Surrogate-model predictions

Calculations on I41md NbAs(001) on Pm-3m YbPd(110) with ML-predicted r2SCAN+rVV10 yield a work of separation of 2.7 J/m². Calculations on Zr(0001) [P6_3/mmc] on Ga2Se3(010) [Cc] with ML-predicted r2SCAN+rVV10 (remark: this method failed a lab check: work of separation) yield a work of separation of 2.5 J/m². Calculations on NbAs(001) [I4_1md] on GeTe(11-20) [R3m] with ML-predicted r2SCAN+rVV10 (remark: this method failed a lab check: work of separation) yield a work of separation of 2.9 J/m². With ML-predicted r2SCAN+rVV10, we obtain for Fd-3m MgAl2O4(100) on Cmcm SnSe(010) a work of separation of 0.6 J/m². With ML-predicted r2SCAN+rVV10, we obtain for C2/m CuAl(11-2) on P-3m1 CaCd2Sb2(01-11) (remark: this method failed a lab check: work of separation) a work of separation of 1.3 J/m². With ML-predicted r2SCAN+rVV10, we obtain for LaB6(111) [Pm-3m] on Ta2C(01-11) [P-3m1] a work of separation of 2.4 J/m². With ML-predicted r2SCAN+rVV10, we obtain for NbIr(101) [P4/mmm] on BaGeO3(001) [P2_12_12_1] (remark: this method failed a lab check: work of separation) a work of separation of 2 J/m². Calculations on Co2Si(001) [Pnma] on Nb3Si2(110) [P4/mbm] with ML-predicted r2SCAN+rVV10 yield a work of separation of 4.8 J/m². With ML-predicted r2SCAN+rVV10, we obtain for Tb(10-10) [P6_3/mmc] on Pr(0001) [P6_3/mmc] a work of separation of 2.2 J/m². Calculations on LaPd3(110) [Pm-3m] on BiInO3(010) [Pna2_1] with ML-predicted r2SCAN+rVV10 (remark: this method failed a lab check: work of separation) yield a work of separation of 2.3 J/m². Calculations on MoN(10-11) [P6_3mc] on Pt(111) [Fm-3m] with ML-predicted r2SCAN+rVV10 yield a work of separation of 3.7 J/m². Calculations on Pm-3m Cu3Au(111) on Fm-3m CaTe(100) with ML-predicted r2SCAN+rVV10 (remark: this method failed a lab check: work of separation) yield a work of separation of 1 J/m². Calculations on P6/mmm YSi2(11-20) on P21/m V2O5(001) with ML-predicted r2SCAN+rVV10 (remark: this method failed a lab check: work of separation) yield a work of separation of 1.5 J/m². With ML-predicted r2SCAN+rVV10, we obtain for Pnma NdScO3(001) on R-3m Ba3As2O8(01-12) a work of separation of 1.4 J/m². With ML-predicted r2SCAN+rVV10, we obtain for a Ga(010)/NbN(110) stack (remark: this method has passed no lab check, and failed one on pairs that react) a work of separation of 2.6 J/m². Calculations on TiRe(100) [Pm-3m] on TiB(001) [Pnma] with ML-predicted r2SCAN+rVV10 yield a work of separation of 7.9 J/m². With ML-predicted r2SCAN+rVV10, we obtain for TaB(111) [Cmcm] on C(111) [Fd-3m] (remark: this method failed a lab check: work of separation) a work of separation of 5.7 J/m². Calculations on a Be(0001)/α-cristobalite-structured SiO2(101) stack with ML-predicted r2SCAN+rVV10 (remark: this method failed a lab check: a work of adhesion's change between two substrates) yield a work of separation of 0.3 J/m². With ML-predicted r2SCAN+rVV10, we obtain for P63/mmc Be(10-11) on R-3c Ga2O3(01-12) (remark: this method failed a lab check: work of separation) a work of separation of 2.5 J/m². Calculations on Pnnm InS(010) on P-3m1 TiS2(0001) with ML-predicted r2SCAN+rVV10 yield a work of separation of 0.2 J/m². With ML-predicted r2SCAN+rVV10, we obtain for P63/mmc Hf2S(0001) on Cmcm InI(001) (remark: this method failed a lab check: work of separation) a work of separation of 1.6 J/m². Calculations on Ti2AlC(0001) [P6_3/mmc] on Ag2GeO3(010) [P2_12_12_1] with ML-predicted r2SCAN+rVV10 (remark: this method failed a lab check: work of separation) yield a work of separation of 5.2 J/m². With ML-predicted r2SCAN+rVV10, we obtain for P212121 ZnO2H2(101) on Pnma BaBr2(100) a work of separation of 0.8 J/m². With ML-predicted r2SCAN+rVV10, we obtain for HfTe2(0001) [P-3m1] on Nb2Se3(10-1) [P2_1/m] a work of separation of 0.3 J/m². With ML-predicted r2SCAN+rVV10, we obtain for P4/mmm FeNi(101) on Pnma NiSi(011) a work of separation of 3.5 J/m². Calculations on ScGe2(021) [Cmcm] on NbSb2(001) [C2/m] with ML-predicted r2SCAN+rVV10 yield a work of separation of 2.3 J/m². Calculations on P63/mmc Zr2InN(0001) on P63/mmc SrIn2P2(0001) with ML-predicted r2SCAN+rVV10 (remark: this method failed a lab check: work of separation) yield a work of separation of 2.7 J/m². With ML-predicted r2SCAN+rVV10, we obtain for a Be(0001)/ZnAl2O4(001) stack (remark: this method failed a lab check: a work of adhesion's change between two substrates) a work of separation of 0.9 J/m². With ML-predicted r2SCAN+rVV10, we obtain for Ta2N(11-2-1) [P-31m] on Bi2Se3(0001) [R-3m] (remark: this method failed a lab check: work of separation) a work of separation of 2.2 J/m². Calculations on YInO3(10-10) [P6_3cm] on CaPtO3(011) [Cmcm] with ML-predicted r2SCAN+rVV10 yield a work of separation of 1.5 J/m². Calculations on TaIr3(110) [Pm-3m] on PtIn2(111) [Fm-3m] with ML-predicted r2SCAN+rVV10 yield a work of separation of 3.5 J/m². Calculations on In(101) [I4/mmm] on Mo3Ge(111) [Pm-3n] with ML-predicted r2SCAN+rVV10 yield a work of separation of 2.9 J/m².